Crystal, Space group, Functional, Predicted V(∂E_g^dir/∂V) [eV]
Pt2SiS6, "C2/m, #12", ML-r²SCAN+rVV10, 2.4
RhBiSe, "P213, #198", ML-r²SCAN+rVV10, -0.8
C3H5IN2O, "P31m, #157", ML-r²SCAN+rVV10, -0.2
Ge10H5ICl2N2, "P21, #4", ML-r²SCAN+rVV10, 1.6
FeY2SrO6, "C2/m, #12", ML-r²SCAN+U, 0.1
Gd2SrB4O10, "P21/c, #14", ML-r2SCAN meta-GGA, -4.5
Na2Mg6Sc3P3O22, P4/mmm, ML-r2SCAN meta-GGA, -2.3
C17H13F3O2S, "P-1, #2", ML-r²SCAN+rVV10, 0.9
Ni10VO4(PO4)5F2, Pm, ML-r2SCAN meta-GGA, 1.0
GaGeNbO6, "I-4, #82", ML-r2SCAN meta-GGA, -3.2
Ga2Ca3N4, "C2/c, #15", ML-r2SCAN meta-GGA, -5.7
SnTe2S6, "C2/m, #12", ML-r²SCAN+rVV10, 0.9
Cu4TaAc2SbTe7S2, "P21/c, #14", ML-r2SCAN meta-GGA, 1.2
Al11Sb3O24, "P-62c, #190", ML-r2SCAN meta-GGA, -6.6
K2Sb4O7, "C2/c, #15", ML-r²SCAN+rVV10, 2.2
Zn12H32N2O20P4Sn6, "P-1, #2", ML-r²SCAN+rVV10, 1.2
Sb2O6Te, "P21212, #18", ML-r²SCAN+rVV10, 2.2
NaSc5Te8, F-43m, ML-r²SCAN+rVV10, 1.5
In2GaMoO6, R3, ML-r²SCAN+U, -2.0
Sn2PbCaO6, "Cmcm, #63", ML-r2SCAN meta-GGA, -5.2
BiK2YS4, "P2/m, #10", ML-r2SCAN meta-GGA, 0.3
MnCaF6, "P-1, #2", ML-r²SCAN+U, -0.4
SnZn6Ge2O12, "P-1, #2", ML-r2SCAN meta-GGA, -3.2
Li3SbO4, "P2/c, #13", ML-r2SCAN meta-GGA, -4.4
NiO3, "Aea2, #41", ML-r2SCAN meta-GGA, 1.2
Ba3NiSn2O8, P-3m1, ML-r2SCAN meta-GGA, -1.8
HgTi6Cs2C7N16, "P21/m, #11", ML-r²SCAN+rVV10, 0.7
Cs3NbS, P63/mmc, ML-r²SCAN+rVV10, -0.8
AgMo2O4, Fd-3m, ML-r²SCAN+U, -0.9
BaCl2·H2O, "Pnma, #62", ML-r2SCAN meta-GGA, -2.8
Ni2Y2O5, "Pmc21, #26", ML-r²SCAN+rVV10, 1.7